Compound	Space group	Theory	Result
Ag(111) (Fm-3m) deposited on CaZn2P2(0001) (P-3m1)	-	ML-r2SCAN+rVV10	interface dipole 0.34 eV
Ba3Mg12Ti7FeRh2	I4/mmm	ML-r2SCAN+rVV10	density 3.68 g/cm³
FrB3	I-4m2	ML-r2SCAN + SOC	valence spin splitting 10.07 meV
Li4PdPt	P4/mmm	ML-DFT (r2SCAN)	colour CIELAB (L*) 84.0